Compound & Method & Remark & E$_{c}$ − E$_{F}$ at the interface [eV] \\
\hline
Pm-3m Ni3Si(100) on P4/nmm BaHfN2(001) & ML-r²SCAN+rVV10 with HSE06 band edges & this method failed a lab check & 0.83 \\